Surrogate-model predictions

{"compound": "TaP(001)/Ca₂Sn(100) interface", "method": "ML-estimated r²SCAN+rVV10", "remark": "this method failed a lab check: work of separation", "W_sep [J m⁻²]": 2.2}
{"compound": "P3121 GeO2(10-10) on R-3m RbTbS2(10-14)", "method": "ML-estimated r²SCAN+rVV10", "W_sep [J m⁻²]": 1.32}